Al2 Be1 Se4 in I$\bar{4}$, tetragonal, (1 1 0)-oriented surface | ML-r²SCAN+rVV10 | ionisation energy 6.22 eV
H1 O7 Ta2 Tl1 in R3, rhombohedral, (10$\bar{1}$1)-oriented surface | ML-r²SCAN+rVV10 | ionisation energy 7.26 eV
La1 N1 Nd2 O1 S2 in P2$_1$/c, monoclinic, (0 1 0)-oriented surface | ML-r²SCAN (remark: 4f levels left out) | ionisation energy 4.46 eV
Hg1 Mn6 O13 in R$\bar{3}$, rhombohedral, (01$\bar{1}$2)-oriented surface | ML-r²SCAN+U | ionisation energy 6.93 eV
Sr5MoO8 in Pnnm, (210) surface | ML-r²SCAN | ionisation energy 4.00 eV
Ge2 Na2 Ni1 O6 Rb2 Si2 in F$\bar{4}$3m, cubic, (1 1 0)-oriented surface | ML-r²SCAN | ionisation energy 3.03 eV
barium chlorophosphate (Ba$_5$(PO$_4$)$_3$Cl) in P6$_3$/m, hexagonal, (10$\bar{1}$0)-oriented surface | ML-r²SCAN | ionisation energy 5.29 eV
zinc hexafluorostannate (ZnSnF$_6$) in R$\bar{3}$, rhombohedral, (3$\bar{2}$$\bar{1}$2)-oriented surface | ML-r²SCAN+U+rVV10 | ionisation energy 10.06 eV
Au1 Hg1 Li1 S4 Sb1 in Pc, monoclinic, (0 1 0)-oriented surface | ML-r²SCAN+rVV10 | ionisation energy 5.72 eV
Bi1 Cs3 Se4 in P2$_1$2$_1$2$_1$, orthorhombic, (0 1 0)-oriented surface | ML-r²SCAN+rVV10 | ionisation energy 4.12 eV
CuPdO2 in P4/nmm, (101) surface | ML-r²SCAN+U+rVV10 | ionisation energy 5.63 eV
AgGaAlP5 in I-4, (110) surface | ML-r²SCAN | ionisation energy 5.41 eV
Cs1 N2 Ta1 in Immm, orthorhombic, (0 1 1)-oriented surface | ML-r²SCAN | ionisation energy 2.86 eV
B1 La1 N2 in Cmce, orthorhombic, (1 1 2)-oriented surface | ML-r²SCAN | ionisation energy 3.84 eV
Cu1 Ga1 In1 O4 in R3m, rhombohedral, (11$\bar{2}$0)-oriented surface | ML-r²SCAN | ionisation energy 5.46 eV
Bi1 Ge1 O6 Ta1 in P312, trigonal, (0001)-oriented surface | ML-r²SCAN | ionisation energy 5.45 eV